# Predictions of a model fitted to DFT for real and hypothetical materials

ML-r2SCAN+rVV10 gives the SrHg(100) [Pm-3m]/Pb2ZrTiO6(110) [I4mm] [perovskite (100)] interface (remark: this method failed a lab check) a work of separation of 1.72 J/m².

ML-r2SCAN+U predicts that MnAl3Fe3CoF24 [C2/c] (remark: without LO-TO splitting) has a highest zone-center phonon frequency of 729 cm-1.